Crystal	Method	Remark	Work per unit area to separate the interface into two free surfaces [J/m^2]
P4/mmm Sr₂Nb₅O₉(001) deposited on I4/mmm HfH₂(101), fit 2	ML-r2SCAN+rVV10	this method failed a lab check	1.59
C2/c ZrMo2O8(001) on Fm-3m PbS(100), fit 2	ML-r2SCAN+rVV10	this method failed a lab check	0.45